Estimated by a model fitted to DFT

compound	functional	remark	interfacial work of separation [J/m²]
Ta₂Te₃(201̄)/BeS(100)	ML-predicted r2SCAN+rVV10	this method failed a lab check: work of separation	0.33
MgAu(110)/ZnCN₂(110)	ML-predicted r2SCAN+rVV10	this method failed a lab check: work of separation	0.87
PdAs₂(100)/Na(100)	ML-predicted r2SCAN+rVV10	-	1.54
NiSb(0001)/Pt(110)	ML-predicted r2SCAN+rVV10	-	4.09
YPd₃(100)/Ge(100)	ML-predicted r2SCAN+rVV10	this method failed a lab check: work of separation	3.7
Nb₃Si₂(100)/HfH₂(101)	ML-predicted r2SCAN+rVV10	-	2.84
NiMnSb(110)/MgB₂(101̄0)	ML-predicted r2SCAN+rVV10	-	2.9
P-6m2 WC(10-11) on P-6m2 ZrTe(10-10)	ML-predicted r2SCAN+rVV10	-	1.68
cubic perovskite-structured KMgF₃(110)/Cr(110) interface	ML-predicted r2SCAN+rVV10	this method failed a lab check: a work of adhesion's change between two substrates	0.83
Nb₄AlC₃(0001)/Cu₂ZnSiS₄(010)	ML-predicted r2SCAN+rVV10	this method failed a lab check: work of separation	1.87
Imma Ca3GeO(121) on P63mc BeO(10-10)	ML-predicted r2SCAN+rVV10	-	0.79
Ag₂ZnSnS₄(110)/AgCu₂PS₄(010)	ML-predicted r2SCAN+rVV10	-	0.54
P4/mmm MnAl(001) on Pnma Sb2S3(101)	ML-predicted r2SCAN+rVV10	this method failed a lab check: work of separation	2.33
perovskite CaSnO₃(001)/BaB₂Se₆(001)	ML-predicted r2SCAN+rVV10	-	0.46
PrHg(100)/cubic TaN(100)	ML-predicted r2SCAN+rVV10	-	2.06
Pm-3m HoRh(111) on Fm-3m DyH2(111)	ML-predicted r2SCAN+rVV10	-	2.05
hexagonal CdSe(112̄0)/PrNbO₄(221̄)	ML-predicted r2SCAN+rVV10	-	0.77
P42/mnm TaO2(101) on I4/mcm Pt3Ge(101)	ML-predicted r2SCAN+rVV10	-	3.37
Im-3m Cr(100) on Fm-3m ThP(100)	ML-predicted r2SCAN+rVV10	-	2.31
NiSb₂(101)/TmIn₃(110)	ML-predicted r2SCAN+rVV10	-	1.62
Fd-3m LaRh2(111) on Ibam Ti6Ge5(110)	ML-predicted r2SCAN+rVV10	-	3.12
V₂C(010)/Ni₂In₃(101̄0)	ML-predicted r2SCAN+rVV10	-	3.62
Sb₂TeSe₂(0001)/RbYS₂(0001)	ML-predicted r2SCAN+rVV10	-	0.26
SiTe₂(101̄0)/PtTe(0001)	ML-predicted r2SCAN+rVV10	-	0.33
InTe(100)/Te(101̄0)	ML-predicted r2SCAN+rVV10	this method failed a lab check: work of separation	0.38
BeSe(110)/Dy₂O₃(110)	ML-predicted r2SCAN+rVV10	-	1.8
RuAl(100)/Ni₃Sn₄(100)	ML-predicted r2SCAN+rVV10	-	4.03
NiAl(110)/FePt(101)	ML-predicted r2SCAN+rVV10	-	3.78
CsAu(110)/AlTaO₄(001)	ML-predicted r2SCAN+rVV10	-	0.52
P63/mmc V2AlC(10-10) on Fm-3m Xe(100)	ML-predicted r2SCAN+rVV10	this method failed a lab check: work of separation	0.15
Tc(0001)/Li₃Sb(110)	ML-predicted r2SCAN+rVV10	this method failed a lab check: work of separation	2.1
YSi(001)/PtCoO₂(0001)	ML-predicted r2SCAN+rVV10	-	5.04